formula & method & remark & Young's modulus [GPa] \\
\hline
Hf0.47Ta0.41Nb0.12Ox glass & ML-r2SCAN+rVV10 & a learned potential made the glass & 112 \\
amorphous Zn44Ta23Al20Sn13 oxide & ML-r2SCAN+rVV10 & a learned potential made the glass & 109 \\
In–Se–S glass (18 at.% In, 52 at.% Se and 30 at.% S) & ML-r2SCAN+rVV10 & a learned potential made the glass & 20.1 \\
ZrSnOx glass (Zr:Sn = 65:35) & ML-r2SCAN+rVV10 & a learned potential made the glass & 133 \\